{"compound": "Zn₂V₂O₇(021) [C2/m] deposited on In₂O₃(100) [Ia3̄]", "method": "ML-r2SCAN+rVV10", "remark": "this method failed a lab check", "ideal work of separation [J/m²]": 1.4}
{"compound": "ZrGeO₄(001) [I4₁/a] deposited on Ba₂CaWO₆(112) [I4/m], fit 3", "method": "ML-r2SCAN+rVV10", "remark": "this method failed a lab check", "ideal work of separation [J/m²]": 1.6}
{"compound": "P-3m1 Cs2PtC2(10-10) on Pnma Ni3B(010)", "method": "ML-r2SCAN+rVV10", "remark": "this method failed a lab check", "ideal work of separation [J/m²]": 1.1}
{"compound": "CuAu(110) [P4/mmm] deposited on Ca₂Si(001) [Pnma]", "method": "ML-r2SCAN+rVV10", "remark": "this method failed a lab check", "ideal work of separation [J/m²]": 2.2}
{"compound": "P(010) [Cmce] deposited on MoS₂(0001) [P6₃/mmc]", "method": "ML-r2SCAN+rVV10", "remark": "this method failed a lab check", "ideal work of separation [J/m²]": 0.3}
{"compound": "LuIr₂(110) [Fd3̄m] deposited on Pt₂Si(100) [I4/mmm]", "method": "ML-r2SCAN+rVV10", "remark": "this method failed a lab check", "ideal work of separation [J/m²]": 3.9}
{"compound": "InGaN₂(010) [Pmc2₁] [wurtzite (10-10)] deposited on Si(100) [Fd3̄m]", "method": "ML-r2SCAN+rVV10", "remark": "this method failed a lab check", "ideal work of separation [J/m²]": 2.6}
{"compound": "La₂O₃(011̄1) [P3̄m1] deposited on SnO₂(100) [P4₂/mnm]", "method": "ML-r2SCAN+rVV10", "remark": "this method failed a lab check", "ideal work of separation [J/m²]": 1.2}
{"compound": "Al(100) [Fm3̄m] deposited on ZrOS(100) [P2₁3]", "method": "ML-r2SCAN+rVV10", "remark": "this method failed a lab check", "ideal work of separation [J/m²]": 1.6}
{"compound": "MgAu(110) [Pm3̄m] deposited on HgCdTe₂(100) [P4̄m2] [zincblende (110)]", "method": "ML-r2SCAN+rVV10", "remark": "this method failed a lab check", "ideal work of separation [J/m²]": 0.9}
{"compound": "Sb(0001) [R3̄m] deposited on K₂MgH₄(001) [I4/mmm]", "method": "ML-r2SCAN+rVV10", "remark": "this method failed a lab check", "ideal work of separation [J/m²]": 0.2}
{"compound": "SrF₂(111) [Fm3̄m] deposited on Nb(100) [Im3̄m]", "method": "ML-r2SCAN+rVV10", "remark": "this method failed a lab check", "ideal work of separation [J/m²]": 0.9}